Estimates, from a fitted model

For each compound: ML-estimated melting point [K]; ML-estimated Debye temperature θ_D [kelvin]; ML-estimated atomic volume [Å³]
C2/c CrAs$_4$, 1056 325 18.53
TbZn$_4$, 1220 309 17.97
Cu$_{0.04}$Ag$_{0.96}$I, 724 103 33.4
YbYO$_3$, 2654 439 13.86
AgH$_3$CO$_3$, 495 238 10.33
BaBiS, 1340 155 33.3
Na$_6$CoTe$_4$, 985 185 29.9
C2/c BiO$_4$, 688 235 14.41